Surrogate-model predictions for possibly hypothetical materials (not calculations):

ML-r2SCAN+U shifted to the HSE06 gap run on NiNpF6 (space group C2/m) finished: refractive index at long wavelengths = 1.527
ML-r2SCAN+rVV10 shifted to the HSE06 gap run on C16H12CoN2O6 (space group P21/c) finished: refractive index at long wavelengths = 1.79